- Ir alloyed with K (T = 900 K): ML-r2SCAN free energy change per solute atom on segregation from the bulk to grain boundaries -2.1 eV